Estimates, from a fitted model

For each compound: ML-estimated melting point [K]; ML-estimated Young's modulus [GPa]
BiDy<sub>3</sub> is 1856, 73
B<sub>4</sub>C<sub>3</sub>V<sub>2</sub> is 2376, 489
CrGdS<sub>3</sub> is 1741, 121
Mg2S is 1440, 69
FePt<sub>2</sub> is 1857, 231
SrSm2(SiO4)2 is 1961, 150
CsZrSeN is 1499, 62
Bi<sub>0.28</sub>Pb<sub>0.72</sub> is 518, 29.1
Al<sub>12</sub>FeRe is 1287, 168
BrCa<sub>2</sub>N is 1735, 101
F<sub>12</sub>Fe<sub>2</sub>Sr<sub>3</sub> is 1114, 70
HSc is 1461, 127
LaNi is 1138, 38.9
Ba7Ge10 is 1246, 48.1
Cl<sub>6</sub>GdNa<sub>3</sub> is 875, 27.5
AgBSe<sub>2</sub> is 929, 54
Ta3RhSe6 is 1585, 108
F<sub>3</sub>Ta is 1081, 79
H<sub>9</sub>NSn<sub>3</sub> is 321, 17.2
DyTlSn2I8 is 717, 20.2
Eu3Au2 [P4/mbm] is 1144, 37.3
CdH<sub>2</sub> is 452, 37.7
Al<sub>2</sub>Cs<sub>8</sub>F<sub>26</sub>Re<sub>3</sub> is 911, 35.9
H8CeO6 is 597, 45.7